Estimated by a model fitted to DFT

1. La2O3, Cl(i) with charge +1, hexagonal: estimated r2SCAN kinetic barrier to long-range diffusion 1.21 eV